Neural-network predictions for real and hypothetical materials:

We ran ML-DFT (r2SCAN) on Ag with Y in solid solution (650 K) and found that its GB segregation free energy is -0.39 eV.
When Sr6YSiBiSe7 in No. 102 is calculated with ML-DFT (r2SCAN), the mh is 0.48 m₀.
We ran ML-r²SCAN+rVV10 with HSE06 band edges on Bi2Te3(0001) [R-3m] on a BiGaO3(010) [Pcca] substrate and found that its valence band offset (Bi2Te3 relative to BiGaO3) is 0.05 eV.
When a Re3Sr/a-ZrO2 gate stack is calculated with ML-DFT (r2SCAN) (remark: a learned potential made the glass), the work per unit area to separate the interface without relaxation is 2.53 J/m².
When Cs2S2 in Immm is calculated with ML-r²SCAN+rVV10 (remark: without LO-TO splitting), the maximum zone-center phonon frequency (no LO-TO splitting) is 478 cm-1.
When AlAs0.8125P0.1875/AlAs0.375Sb0.625 on InP(001) is calculated with ML-HSE06+SOC (remark: this method failed a lab check), the conduction band offset (AlAs0.375Sb0.625 relative to AlAs0.8125P0.1875) is 0.42 eV.
We ran ML-r²SCAN+rVV10 on Bi6NdLaTe6Se6 in No. 62 and found that its electron effective mass m* is 0.33 m₀.
We ran ML-r²SCAN+rVV10 with HSE06 band edges on Fm-3m Pd(111) on P63/mmc CuAlO2(10-10) (remark: this method failed a lab check) and found that its Schottky barrier to the conduction band is 1.92 eV.
We ran ML-r²SCAN+rVV10 on Cs4Ge11Si12 in No. 223 and found that its ΔHf is -0.05 eV/atom.
We ran ML-DFT (r2SCAN) on ZnON2 in No. 166 (temperature: 300) and found that its isotropic average of the lattice thermal conductivity tensor at 300 K without isotopic disorder (phonon Boltzmann equation, r2SCAN meta-GGA) is 3.23 W/(m K).
We ran ML-hybrid DFT (HSE06) on N on S's site in Ag3NbS4 in P-43m (remark: further charges may be stable) and found that its E(0/-) - E_VBM is 0.72 eV.
We ran ML-r²SCAN+rVV10 on C4H3KN2O4 in No. 15 and found that its electron effective mass m* is 6.7 m₀.
When CuZn4S5 in P-4m2 is calculated with ML-DFT (r2SCAN), the resistivity ρ at 300 K is 38.8 micro-ohm cm.
We ran ML-DFT (r2SCAN) on CuIr4La2As3 in No. 115 and found that its ΔHf is -0.78 eV/atom.
We ran ML-DFT (r2SCAN) on NaK2SbSe4 in No. 8 and found that its r2SCAN high-frequency relative permittivity is 4.47.
We ran ML-hybrid DFT (HSE06) on MgTeO4 in P2/c and found that its predicted energy gap is 3.76 eV.
We ran ML-hybrid DFT (HSE06) on Nb on Ca's site in Ca4Nb2O9 in P-3c1 (remark: further charges may be stable) and found that its E(0/-) - E_VBM is 4.63 eV.
When Pb0.52Si0.33Nb0.11In0.04Ox glass is calculated with ML-r²SCAN with HSE06's shift (remark: a learned potential made the glass; this method failed a lab check), the predicted Tauc gap is 3.75 eV.
When Bi8Cu3Ti4 in No. 111 is calculated with ML-DFT (r2SCAN), the rigidity modulus is 27.7 GPa.
When amorphous Hf73La27 oxynitride with 48% N is calculated with ML-r²SCAN+rVV10 (remark: a learned potential made the glass), the formation energy is -2.74 eV/atom.
When the SiGe (Ge fraction 0.21875)–Si heterointerface on a (001) Si0.03Ge0.97 substrate is calculated with ML-HSE06+SOC (remark: this method failed a lab check), the valence band offset (Si0.78125Ge0.21875 relative to Si) is 0.10 eV.
We ran ML-r²SCAN with HSE06 band edges on Zr3In on Si(111), with segregated B (remark: this method failed a lab check) and found that its Schottky barrier to the conduction band is 0.31 eV.
We ran ML-DFT (r2SCAN) on Cd6Mg3PuSr4F29 in No. 119 and found that its mh is 48 m₀.
When a dilute solid solution of silicon in Mn in No. 217 is calculated with ML-DFT (r2SCAN), the solution energy referenced to the solute's elemental chemical potential is -0.95 eV.